monoclinic Sc6C3S2 (space group C2/m, monoclinic) by ML-DFT-r2SCAN -> plasma energy 2.34 eV